Machine-learning estimates, not calculations

formula  case  method  remark  result
monoclinic Ga2O3  complex of indium at a gallium site and zinc at a gallium site  ML-predicted HSE06  shallow levels aren't counted  ε(+1/0) − E_V 0.65 eV
silicon  complex of substitutional Pd on the Si sublattice and a C interstitial  estimated HSE06  -  binding energy of the complex formed via Pd_Si(+1) + C_i(0) → Pd_Si–C_i(+1) 1.42 eV